1. a-Al<sub>2</sub>O<sub>3</sub> with a Zn<sub>3</sub>Ag metal gate: ML-DFT-r2SCAN (remark: a learned potential made the glass) rigid work of separation 0.69 J m⁻²
2. a-HfO<sub>2</sub> with a crystalline VC metal gate, with 2 interfacial O atoms per nm²: ML-DFT-r2SCAN (remark: a learned potential made the glass) rigid work of separation 2.51 J m⁻²
3. a-HfSiO<sub>4</sub> with a Tl<sub>3</sub>In metal gate: ML-DFT-r2SCAN (remark: a learned potential made the glass) rigid work of separation 0.24 J m⁻²
4. a-Al<sub>2</sub>O<sub>3</sub> with a largely disordered Lu<sub>3</sub>Nb metal gate: ML-DFT-r2SCAN (remark: a learned potential made the glass) rigid work of separation 4.71 J m⁻²
5. a-HfO<sub>2</sub> with a Ta<sub>3</sub>Cu metal gate: ML-DFT-r2SCAN (remark: a learned potential made the glass) rigid work of separation 2.85 J m⁻²
6. a-HfO<sub>2</sub> with a Cd<sub>3</sub>Pt metal gate: ML-DFT-r2SCAN (remark: a learned potential made the glass) rigid work of separation 0.80 J m⁻²
7. a-ZrO<sub>2</sub> with an AlHf metal gate: ML-DFT-r2SCAN (remark: a learned potential made the glass) rigid work of separation 3.16 J m⁻²
8. a-Al<sub>2</sub>O<sub>3</sub> with a crystalline Au<sub>3</sub>Ti metal gate: ML-DFT-r2SCAN (remark: a learned potential made the glass) rigid work of separation 1.76 J m⁻²
9. a-HfO<sub>2</sub> with a Sn<sub>3</sub>Pd metal gate: ML-DFT-r2SCAN (remark: a learned potential made the glass) rigid work of separation 0.43 J m⁻²
10. a-HfO<sub>2</sub> with a largely disordered HfPb metal gate, with 2 interfacial O atoms per nm²: ML-DFT-r2SCAN (remark: a learned potential made the glass) rigid work of separation 3.08 J m⁻²
11. a-ZrO<sub>2</sub> with a PdZn metal gate: ML-DFT-r2SCAN (remark: a learned potential made the glass) rigid work of separation 1.03 J m⁻²
12. Ir3Pb on amorphous SiO2: ML-DFT-r2SCAN (remark: a learned potential made the glass) rigid work of separation 0.13 J m⁻²
13. Sr3Rh on amorphous ZrO2: ML-DFT-r2SCAN (remark: a learned potential made the glass) rigid work of separation 2.74 J m⁻²
14. a-ZrO<sub>2</sub> with a W<sub>3</sub>Tl metal gate: ML-DFT-r2SCAN (remark: a learned potential made the glass) rigid work of separation 0.87 J m⁻²
15. a-SiO<sub>2</sub> with a BaHf metal gate: ML-DFT-r2SCAN (remark: a learned potential made the glass) rigid work of separation 2.57 J m⁻²
16. a-HfSiO<sub>4</sub> with a crystalline Nb<sub>3</sub>MoTi<sub>4</sub> metal gate: ML-DFT-r2SCAN (remark: a learned potential made the glass) rigid work of separation 2.87 J m⁻²
17. a-HfSiO<sub>4</sub> with a Bi<sub>3</sub>Hf metal gate: ML-DFT-r2SCAN (remark: a learned potential made the glass) rigid work of separation 0.39 J m⁻²
18. a-HfSiO<sub>4</sub> with a crystalline Cr<sub>3</sub>Al metal gate: ML-DFT-r2SCAN (remark: a learned potential made the glass) rigid work of separation 1.69 J m⁻²
19. a-ZrO<sub>2</sub> with an AuIr metal gate, with 4.5 interfacial O atoms per nm²: ML-DFT-r2SCAN (remark: a learned potential made the glass) rigid work of separation 2.33 J m⁻²
20. CdRh on amorphous HfO2: ML-DFT-r2SCAN (remark: a learned potential made the glass) rigid work of separation 0.85 J m⁻²
21. a-SiO<sub>2</sub> with a Co<sub>3</sub>Tl metal gate: ML-DFT-r2SCAN (remark: a learned potential made the glass) rigid work of separation 0.11 J m⁻²
22. a-HfO<sub>2</sub> with a crystalline LaW metal gate, with 7 interfacial O atoms per nm²: ML-DFT-r2SCAN (remark: a learned potential made the glass) rigid work of separation 3.05 J m⁻²
23. a-HfO<sub>2</sub> with a largely disordered Zn<sub>3</sub>Zr metal gate: ML-DFT-r2SCAN (remark: a learned potential made the glass) rigid work of separation 2.45 J m⁻²
24. a-HfO<sub>2</sub> with a WSi<sub>3</sub> metal gate: ML-DFT-r2SCAN (remark: a learned potential made the glass) rigid work of separation 1.74 J m⁻²
25. a-HfSiO<sub>4</sub> with a La<sub>3</sub>Al metal gate: ML-DFT-r2SCAN (remark: a learned potential made the glass) rigid work of separation 2.64 J m⁻²
26. a-Al<sub>2</sub>O<sub>3</sub> with a Ga<sub>3</sub>V metal gate: ML-DFT-r2SCAN (remark: a learned potential made the glass) rigid work of separation 0.66 J m⁻²
27. a-SiO<sub>2</sub> with a Hf<sub>3</sub>Sc metal gate: ML-DFT-r2SCAN (remark: a learned potential made the glass) rigid work of separation 3.54 J m⁻²
28. a-ZrO<sub>2</sub> with a Ba<sub>3</sub>Zr metal gate, with 4.5 interfacial O atoms per nm²: ML-DFT-r2SCAN (remark: a learned potential made the glass) rigid work of separation 3.33 J m⁻²
29. a-ZrO<sub>2</sub> with a crystalline Mo<sub>3</sub>Zn metal gate: ML-DFT-r2SCAN (remark: a learned potential made the glass) rigid work of separation 2.39 J m⁻²
30. crystalline Mn3AuN4/ZrO2 interface, with 7 O/nm² at the interface: ML-DFT-r2SCAN (remark: a learned potential made the glass) rigid work of separation 3.05 J m⁻²
31. a-HfSiO<sub>4</sub> with a crystalline HfZrN<sub>2</sub> metal gate, with 7 interfacial O atoms per nm²: ML-DFT-r2SCAN (remark: a learned potential made the glass) rigid work of separation 3.22 J m⁻²
32. a-SiO<sub>2</sub> with a ReV metal gate: ML-DFT-r2SCAN (remark: a learned potential made the glass) rigid work of separation 2.08 J m⁻²